Machine-learning estimates, not calculations

La(111) on ZnTiO3(0001) (ilmenite structure) by surrogate r²SCAN+rVV10 (remark: this method failed a lab check: a work of adhesion's change between two substrates) => work of separation 2.21 J/m²
film of cubic FeRh(100) on cubic TbAs(100) by surrogate r²SCAN+rVV10 => work of separation 3.12 J/m²
P-6m2 MoP(0001) on 4H SiC(0001)A by surrogate r²SCAN+rVV10 (remark: this method failed a lab check: work of separation) => work of separation 5.5 J/m²
film of orthorhombic AlInN2(100) [wurtzite (11-20)] on tetragonal BaSrTi2O6(110) [perovskite (100)] by surrogate r²SCAN+rVV10 => work of separation 2.7 J/m²
I-43m Li3NbO4(110) on I-42m Cu2CdGeTe4(110) by surrogate r²SCAN+rVV10 => work of separation 0.96 J/m²
film of hexagonal MoN(10-10) on cubic ThRh3(100) by surrogate r²SCAN+rVV10 => work of separation 4.26 J/m²
film of tetragonal PdHg(111) on tetragonal TiAl(101) by surrogate r²SCAN+rVV10 => work of separation 3.04 J/m²
Pm-3m BaSnO3(100) on Pm-3m BaZrO3(100) by surrogate r²SCAN+rVV10 => work of separation 3.1 J/m²
film of tetragonal AgAlS2(101) on tetragonal ZnGeAs2(100) by surrogate r²SCAN+rVV10 => work of separation 0.86 J/m²
film of hexagonal Y5Si3(10-10) on tetragonal In(101) by surrogate r²SCAN+rVV10 => work of separation 2.17 J/m²
Pm-3m ThTe(110) on I4/mmm Mn3Ga(001) by surrogate r²SCAN+rVV10 => work of separation 2.36 J/m²
film of hexagonal TaSi2(10-11) on cubic V3Si(100) by surrogate r²SCAN+rVV10 => work of separation 3.99 J/m²
Im-3m Nb(110) on C2/m Zn2V2O7(110) by surrogate r²SCAN+rVV10 (remark: this method failed a lab check: work of separation) => work of separation 2.86 J/m²
film of cubic TmTl(111) on trigonal Ti6O(10-10) by surrogate r²SCAN+rVV10 => work of separation 3.04 J/m²
film of cubic TmTl(110) on cubic CoAl(110) by surrogate r²SCAN+rVV10 => work of separation 2.7 J/m²
film of orthorhombic LaAsTe(001) on rhombohedral RbTbSe2(10-11) by surrogate r²SCAN+rVV10 => work of separation 0.75 J/m²
Fm-3m La(100) on Pnma SrHfO3(010) by surrogate r²SCAN+rVV10 (remark: this method failed a lab check: work of separation) => work of separation 1.57 J/m²
film of cubic YAg(110) on cubic Ni3Ge(100) by surrogate r²SCAN+rVV10 => work of separation 3.87 J/m²
I-4 ZnIn2Se4(100) on I4/mmm Ba2ZrO4(001) by surrogate r²SCAN+rVV10 => work of separation 0.26 J/m²
P6/mmm TaB2(0001) on P63/mmc Li3P(0001) by surrogate r²SCAN+rVV10 (remark: this method failed a lab check: work of separation) => work of separation 1.75 J/m²
film of cubic Au(100) on tetragonal NdSF(001) by surrogate r²SCAN+rVV10 (remark: this method failed a lab check: work of separation) => work of separation 0.96 J/m²
film of tetragonal Ta2Ni(110) on rhombohedral Bi2Te2S(0001) by surrogate r²SCAN+rVV10 (remark: this method failed a lab check: work of separation) => work of separation 2.07 J/m²
I-4 Ni3P(100) on P-62m TaN(11-20) by surrogate r²SCAN+rVV10 => work of separation 2.3 J/m²
I4/mmm In(110) on Pnma SrHfO3(010) by surrogate r²SCAN+rVV10 (remark: this method failed a lab check: work of separation) => work of separation 0.7 J/m²